Approximate values from a learned model for real and hypothetical materials (not simulated directly)

When amorphous SiO₂/Al₂O₃/Ga₂O₃-doped SnO₂ (12 mol% SiO₂, 5.5 mol% Al₂O₃ and 3.8 mol% Ga₂O₃) is calculated with ML-r2SCAN (remark: a learned potential made the glass), the static dielectric constant is 12.8.
We ran ML-HSE06 + spin-orbit coupling on In0.125Ga0.875As/AlAs on In0.375Al0.625As(001) (remark: this method failed a lab check) and found that its electron barrier from the first layer into the second is 0.43 eV.
When the NiAs(10-10) (P6₃/mmc)/AlGaN₂(010) (Pmc2₁) [wurtzite (10-10)] contact, fit 3 is calculated with ML-r²SCAN+rVV10 with HSE06 band edges (remark: this method failed a lab check), the electron barrier is 1.94 eV.
When largely disordered LuZn/amorphous HfSiO₄ is calculated with ML-r2SCAN (remark: a learned potential made the glass), the unrelaxed work of separation is 3.10 J/m².
We ran ML-r²SCAN+rVV10 on amorphous Co50Ge37B9Al4 oxide (remark: a learned potential made the glass) and found that its density is 4.47 g/cm³.
We ran an ML model of a dielectric-dependent hybrid + spin-orbit coupling on the Ba₀.₅Pb₀.₅HfO₃/Ba₀.₅Sr₀.₅TiO₃ heterojunction, coherently strained to (001)-oriented Sr₀.₅Pb₀.₅SnO₃ (remark: this method failed a lab check) and found that its electron barrier from the first layer into the second is -1.15 eV.
We ran ML-r²SCAN+rVV10 on amorphous Te₇₃Sb₁₉In₈ (remark: a learned potential made the glass) and found that its Young's modulus is 21.2 GPa.
When V_{Br} in CuY₂O₂Br in R-3m (in the growth limit that most favours this defect) is calculated with ML-r²SCAN with HSE06 band edges (remark: further charges may be stable), the formation energy with Fermi level in mid gap is 2.06 eV.
When Ir(001) on Li2O(111) (antifluorite structure) is calculated with ML-r²SCAN+rVV10 with HSE06 band edges, the electron barrier is 4.44 eV.
We ran ML-r2SCAN on a dilute Cu dopant in Ta (tantalum metal) in Im-3m and found that its heat of solution from its element is 0.69 eV.
We ran ML-r²SCAN+rVV10 on amorphous Sr43Sb9Te48 (remark: a learned potential made the glass) and found that its density is 4.96 g/cm³.
We ran ML-HSE06 on TaTl₃Se₂S₂ in C2/c and found that its electronic permittivity is 6.58.